At the ML-r²SCAN+rVV10 level, Li₃La₈Ga₃ (No. 47) shows an E-modulus of 43.8 GPa. According to ML-r²SCAN+U, SrAl₄Cd₂MoO₁₂ (No. 15) has an energy offset of the next same-spin conduction band of 0.02 eV. According to ML-r²SCAN shifted to the HSE06 gap+SOC, Na₂PtBr₆ (No. 148) has a direct optical absorption onset E_onset at 1 μm⁻¹ of 2.68 eV. According to ML-r²SCAN, La₂Cu₁₅Sn₂ (No. 166) has an ε_2 at 633 nm of 17.0.